Surrogate-model predictions

NiSi<sub>2</sub>(111) grown on Ni(100) | ML-r2SCAN+rVV10 | W<sub>sep</sub>: 3.9 J/m^2
La(001) on a MnP-structured PdSi(111) substrate | ML-r2SCAN+rVV10 (remark: this method has passed no lab check, and failed one on pairs that react) | W<sub>sep</sub>: 2.9 J/m^2